Predictions of a model fitted to DFT for possibly hypothetical materials (not first-principles results):

At the ML-HSE06 on a learned potential's paths level, O vacancy (V<sub>O</sub>) diffusion in Sr<sub>2</sub>MnO<sub>4</sub> (space group I4<sub>1</sub>/acd) (ion charge: -2, path: the easiest) shows a migration barrier of 0.91 eV. At the ML-r2SCAN+rVV10 with HSE06 band edges level, rhombohedral Ga<sub>2</sub>O<sub>3</sub>(0001)/cubic CsPbBr<sub>3</sub>(110) shows a valence offset (film less substrate) of -3.01 eV. At the ML-r2SCAN with HSE06 band edges level, the interface between V<sub>2</sub>B<sub>3</sub> and InGaP<sub>2</sub>(110) (remark: this method failed a lab check) shows an electron barrier of 0.74 eV. According to ML-r²SCAN, AgSnBi2 (space group Cmc21) has a phonon-limited resistivity at 300 K of 65 μΩ cm. At the ML-r2SCAN with HSE06's shift level, GeAsSe glass (atomic ratio Ge:As:Se = 56:20:24) (remark: a learned potential made the glass; this method failed a lab check) shows an estimated Tauc gap of 0.51 eV. According to ML-r2SCAN+U+rVV10, FrKMnCl<sub>4</sub> (space group P2<sub>1</sub>/m) has a hole mass of 3.4 m_e. At the ML-r²SCAN level, Au5Co6Sn (space group Immm) shows a plasma frequency of 4.89 eV. According to ML-r2SCAN+rVV10, BaCo<sub>2</sub>Pd (space group I4/mmm) has a bulk modulus of 56 GPa.